This document contains no calculations or measurements, only machine-learned estimates of what each named method would give. Some random noise has been added.

The relaxed interfacial work of separation that ML-estimated r2SCAN+rVV10 assigns to a film of Sn(100) on Al2O3(0001) (corundum structure) with H at 1.08 monolayer coverage at the interface (remark: this method failed a lab check: a work of adhesion's change between two substrates) is 0.23 J/m².
For an extra vanadium atom between lattice sites at the boundary between Si(001) and a film of Nb (bcc) (remark: an idealized interface), ML-estimated r2SCAN gives the interfacial dopant segregation energy as about -2.4 eV.
Entry for a defect pair in monolayer MoS2 with one Na atom adsorbed on the sheet next to an adsorbed Ti atom: ML-estimated HSE06 pairing energy (isolated neutral defects minus neutral pair, positive if bound) = 2.6 eV.
The predicted pair binding energy (neutral charge states, negative if unbound) for the W interstitial immediately neighbouring Sb at a site normally held by O in zircon, ZrSiO4, using ML-estimated HSE06, is 3.54 eV.
Note that the ML-estimated HSE06 incremental binding energy (separate cluster and interstitial minus the combined complex, all neutral) for interstitial Al added to the Se3V complex in Ge is about 2.5 eV.
Note that the ML-estimated HSE06 association energy (energy released on pairing, with all species neutral) for the nearest-neighbour configuration of Ba occupying one Ge site and substitutional Ga on the Ge site in SiGe, ordered as zinc blende (the real alloy is random) is 0.6 eV.
For an extra B atom between lattice sites in the interfacial region of Yb (fcc)/Si(110) (remark: an idealized interface), we find the ML-estimated r2SCAN energy of segregation (dopant at the optimal interface site minus dopant in the semiconductor) to be about -3.40 eV.
System: one Pt atom in an interstitial position at the buried interface of Rh2Ge (Co2Si type)-covered Si(001) (remark: an idealized interface); functional: ML-estimated r2SCAN; interfacial dopant segregation energy: -2.34 eV.
Turning to Zn at an interstitial site and the Pt-on-Ti substitution on neighbouring sites in TiO2 (P42/mnm), the ML-estimated HSE06 defect-pair binding energy (all species neutral, positive for attraction) amounts to 2.4 eV.
In the ML-estimated HSE06 description of the Mg_Y substitutional defect and one Se atom in place of a host O atom on neighbouring sites in Y2O3, the binding energy (separated minus paired, all defects neutral) is 1.42 eV.
Method: ML-estimated HSE06; property: trapping energy (energy released when the neutral cluster binds one more neutral interstitial); structure: a single Ta interstitial held at a vacancy decorated with one Se on adjacent substitutional sites in silicon; value: 3.19 eV.
ML-estimated r2SCAN predicts the relaxed separation work (lower of the values for leaving the impurity on the film or on the substrate) for the interface between RuAl(110) and rock salt-type VC(001) containing a sheet density of 2.6e14 B atoms per cm² (remark: not checked against measurements) to be 2.88 J/m2.
The ML-estimated HSE06 value of the pair binding energy (energy of the isolated neutral defects minus that of the neutral pair) for substitutional Au on the Ge site adjacent to an extra Cr atom between lattice sites in SiGe, ordered as zinc blende (the real alloy is random) is 1.53 eV.
At the ML-estimated r2SCAN level, the bulk-to-interface transfer energy (dopant energy at the best interface site minus that in the semiconductor) for a single Ru interstitial at the interface that Si(110) forms with Ga (remark: an idealized interface) is -2.2 eV.
Using ML-estimated r2SCAN, we find that the dopant segregation energy (best interface site relative to the semiconductor interior, negative if the interface is preferred) for the Mn interstitial placed at the Yb-on-Si(111) interface (remark: an idealized interface) is -1.68 eV.
Applied to interstitial C in the interfacial region of AuAl2/Si(001) (remark: an idealized interface), ML-estimated r2SCAN gives the interfacial segregation energy as -1.8 eV.
At the ML-estimated HSE06 level, the defect-defect binding energy for interstitial O with Au occupying one B site as its nearest neighbour in BN (F-43m) (remark: all defects neutral) is 1.9 eV.
